Surrogate-model predictions

CoPt(100) [P4/mmm]/Ti2N(210) [P42/mnm] interface by ML-estimated r2SCAN+rVV10 -> W_sep 4.59 J/m^2
Be(0001) [P63/mmc]/Nb3Sn(111) [Pm-3n] interface by ML-estimated r2SCAN+rVV10 -> W_sep 3.38 J/m^2
VNi3(101) [I4/mmm]/La2O2S(0001) [P-3m1] interface by ML-estimated r2SCAN+rVV10 (remark: this method failed a lab check: work of separation) -> W_sep 2.14 J/m^2
MoB(110) (α-MoB structure) with a Ti(0001) overlayer by ML-estimated r2SCAN+rVV10 (remark: this method has passed no lab check, and failed one on pairs that react) -> W_sep 4.92 J/m^2
KErS2(10-14) [R-3m]/ThO2(110) [Fm-3m] interface by ML-estimated r2SCAN+rVV10 -> W_sep 1.08 J/m^2
Ti(0001) [P63/mmc]/BiI3(0001) [R-3] interface by ML-estimated r2SCAN+rVV10 (remark: this method failed a lab check: work of separation) -> W_sep 1.56 J/m^2
MgGeAs2(110) [I-42d]/ThNiSn(110) [F-43m] interface by ML-estimated r2SCAN+rVV10 -> W_sep 1.67 J/m^2
Ca(001) on IrO2(101) (rutile structure) by ML-estimated r2SCAN+rVV10 (remark: this method has passed no lab check, and failed one on pairs that react) -> W_sep 3.74 J/m^2
Pm-3m NbRh3(100) on Pm-3m ZrRh3(110) by ML-estimated r2SCAN+rVV10 -> W_sep 4.66 J/m^2
Im-3m W(110) on P42/mnm SnO2(100) by ML-estimated r2SCAN+rVV10 (remark: this method failed a lab check: work of separation) -> W_sep 3.33 J/m^2
P63/mmc C(0001) on P4/mmm CoPt(001) by ML-estimated r2SCAN+rVV10 -> W_sep 0.77 J/m^2
C2/m Pt3Si(11-1) on Pm-3m LaCd(110) by ML-estimated r2SCAN+rVV10 -> W_sep 3.4 J/m^2
FeAl6(001) [Cmcm]/TiO2(110) [P42/mnm] interface by ML-estimated r2SCAN+rVV10 (remark: this method failed a lab check: work of separation) -> W_sep 1.65 J/m^2
Pmmn RuB2(100) on Fddd TiSi2(001) by ML-estimated r2SCAN+rVV10 -> W_sep 3.76 J/m^2
BaNb7O9(001) [P4/mmm]/InSb(100) [F-43m] interface by ML-estimated r2SCAN+rVV10 (remark: this method failed a lab check: work of separation) -> W_sep 0.81 J/m^2
ScGe(001) [Cmcm]/NiB(111) [Cmcm] interface by ML-estimated r2SCAN+rVV10 -> W_sep 2.4 J/m^2
CoPt(101) [P4/mmm]/La2SiO5(010) [P21/c] interface by ML-estimated r2SCAN+rVV10 (remark: this method failed a lab check: work of separation) -> W_sep 1.14 J/m^2
Mo(110) on WSi2(110) (molybdenum disilicide structure) by ML-estimated r2SCAN+rVV10 (remark: this method has passed no lab check, and failed one on pairs that react) -> W_sep 4.9 J/m^2
Pmmn Cu3Al(001) on R-3m Ti5Al2C3(0001) by ML-estimated r2SCAN+rVV10 -> W_sep 4.04 J/m^2
TbTe(100) [Fm-3m]/Ca4Al6O13(100) [I-43m] interface by ML-estimated r2SCAN+rVV10 (remark: this method failed a lab check: work of separation) -> W_sep 0.9 J/m^2
ThO2(111) [Fm-3m]/LiF(100) [Fm-3m] interface by ML-estimated r2SCAN+rVV10 -> W_sep 0.47 J/m^2
Tc(10-10) [P63/mmc]/ZnF2(100) [P42/mnm] interface by ML-estimated r2SCAN+rVV10 (remark: this method failed a lab check: work of separation) -> W_sep 0.97 J/m^2
Ag(111) [Fm-3m]/NbIr(100) [P4/mmm] interface by ML-estimated r2SCAN+rVV10 -> W_sep 2.88 J/m^2
ZrNi3(10-11) [P63/mmc]/Co(100) [Fm-3m] interface by ML-estimated r2SCAN+rVV10 -> W_sep 4.07 J/m^2
Li3Sb(111) [Fm-3m]/BaTe3(100) [P-421m] interface by ML-estimated r2SCAN+rVV10 -> W_sep 0.97 J/m^2
Pb(111) [Fm-3m]/RbNdS2(10-14) [R-3m] interface by ML-estimated r2SCAN+rVV10 (remark: this method failed a lab check: work of separation) -> W_sep 0.41 J/m^2
TiW(110) [Fd-3m] [bcc (110)]/Cs2HgO2(001) [I4/mmm] interface by ML-estimated r2SCAN+rVV10 (remark: this method failed a lab check: work of separation) -> W_sep 0.52 J/m^2
W(110) [Im-3m]/Cs2Se3(010) [Cmc21] interface by ML-estimated r2SCAN+rVV10 (remark: this method failed a lab check: work of separation) -> W_sep 1.89 J/m^2
Fm-3m Co2MnGa(100) on Pm-3m HfIr3(111) by ML-estimated r2SCAN+rVV10 -> W_sep 5.35 J/m^2
Y5Si3(0001) [P63/mcm]/Sr(10-10) [P63/mmc] interface by ML-estimated r2SCAN+rVV10 -> W_sep 1.39 J/m^2
TlInSe2(211) [I4/mcm]/CaCN2(01-12) [R-3m] interface by ML-estimated r2SCAN+rVV10 -> W_sep 0.55 J/m^2
K(110) [Im-3m]/Zr2Ni(110) [I4/mcm] interface by ML-estimated r2SCAN+rVV10 -> W_sep 0.92 J/m^2